Machine-learning estimates, not calculations

[ML-estimated r²SCAN+rVV10] Zn(0001) on HfO2(001) (baddeleyite structure) (remark: this method failed a lab check: a work of adhesion's change between two substrates): work of separation = 0.76 J/m²
[ML-estimated r²SCAN+rVV10] Be(101̄1)/TiRu(100) interface: work of separation = 4.4 J/m²
[ML-estimated r²SCAN+rVV10] Ir₂P(111)/CaCO₃(0001) interface (remark: this method failed a lab check: work of separation): work of separation = 0.58 J/m²
[ML-estimated r²SCAN+rVV10] rhombohedral Al₂O₃(112̄3)/BiOF(001) interface: work of separation = 1.14 J/m²